Machine-learning estimates, not calculations

* α-Al2O3, Ti_Al-Fe_i complex: ML-predicted HSE06 binding energy of the 0 complex 0.75 eV
* monoclinic ZrO2 [P21/c], S on O's site next to Ti on Zr's site: ML-estimated HSE06 (remark: shallow levels aren't counted) ε(+2/0) referenced to the valence band edge 2.02 eV
* quartz-type GeO2, interstitial Ag atoms in the +2 charge state: ML-estimated HSE06 long-range migration barrier 0.22 eV
* ZB GaAs, Ta_Ga substitution paired with a Li atom at an interstitial site: ML-HSE06 binding energy for Ta_Ga(+2) + Li_i(+1) → Ta_Ga–Li_i(+3) -0.57 eV
* HfO2 [Pca21], nearest-neighbour configuration of Si on the Hf sublattice and B at a site normally held by Hf: ML-HSE06 binding energy (attraction positive) for B_Hf(-3) + Si_Hf(-2) → B_Hf–Si_Hf(-5) 0.18 eV
* YOF [R-3m], mobile interstitial W, q = 0, rhombohedral: ML-estimated r2SCAN migration barrier 1.87 eV
* wurtzite AlN, 1NN complex of a vacant N site with substitutional In on the Al site: ML-predicted HSE06 (remark: shallow levels aren't counted) transition level above valence band (0/-1) 4.42 eV
* cuprite Cu2O, complex of a Mo atom occupying a Cu site and a Ni_i interstitial: ML-predicted HSE06 binding energy evaluated at mid-gap 0.15 eV
* wurtzite ZnO, substitutional N on the O sublattice beside Lu in place of one Zn atom: ML-estimated HSE06 binding energy when E_F lies at mid-gap 0.55 eV
* 4H-SiC, P replacing a Si atom next to interstitial Li: ML-HSE06 neutral-state association energy 1.04 eV
* β-Ga2O3, nearest-neighbour pair of interstitial Cr and the Cr_i defect: ML-HSE06 binding energy with pair and constituents neutral 0.95 eV
* In0.5Ga0.5As, with In and Ga in alternate (001) planes (the real alloy is mostly random), Cd_In-C_i complex: ML-predicted HSE06 binding energy evaluated at the conduction band's bottom 0.28 eV
* sphalerite ZnSe, P on the Zn site beside Li on the Zn site: ML-predicted HSE06 pair binding energy for a Fermi level at the valence band's top 0.56 eV
* SiGe, ordered as zinc blende (the real alloy is random), F on Si's site next to interstitial Be: ML-estimated HSE06 binding energy with pair and constituents neutral 1.68 eV
* zinc-blende AlAs, vacancy-assisted N on As sites (with V_As) [-2]: estimated HSE06 diffusion barrier 2.92 eV
* wurtzite GaN, Cl_i defect and Li on the Ga sublattice side by side: ML-HSE06 defect-pair binding energy for Li_Ga(-1) + Cl_i(+1) → Li_Ga–Cl_i(0) 2.18 eV
* HfZrO4 [Pc], lanthanum substituting for zirconium next to a nitrogen interstitial, an ordered alloy: estimated HSE06 (remark: shallow levels aren't counted) transition level above valence band (+1/0) 2.04 eV
* α-quartz SiO2, one Cd atom in place of a host Si atom immediately neighbouring C at a site normally held by Si: ML-estimated HSE06 (remark: shallow levels aren't counted) transition level above valence band (0/-1) 1.98 eV
* tetragonal SrTiO3 [I4/mcm], Al-on-Ti substitution and the Y_Sr substitutional defect on neighbouring sites: estimated HSE06 binding energy (positive if they attract) (between neutral defects) 2.95 eV
* InGaZnO4 [P2/m], 1NN complex of Al on the In sublattice with a single P atom replacing In, an ordered alloy: ML-estimated HSE06 (remark: shallow levels aren't counted) ε(+2/0) above the valence band maximum 2.83 eV
* beta-Si3N4 [P63/m], nearest-neighbour pair of a single Zr atom replacing Si and one C atom in place of a host N atom: ML-predicted HSE06 pair binding energy at total charge -2 -1.01 eV
* germanium, complex of substitutional bismuth on the germanium sublattice and substitutional selenium on the germanium sublattice: ML-predicted HSE06 (remark: shallow levels aren't counted) transition level above valence band (+3/+2) 0.11 eV
* bixbyite Sc2O3, Cu interstitial in the first coordination shell of interstitial Sc: estimated HSE06 fixed-charge binding energy for Cu_i(-1) + Sc_i(+1) → Cu_i–Sc_i(0) 1.28 eV
* diamond cubic Si [Fd-3m], Cl atom at an interstitial site paired with a Fe atom at an interstitial site: ML-HSE06 binding energy at E_F = the conduction band's bottom 0.7 eV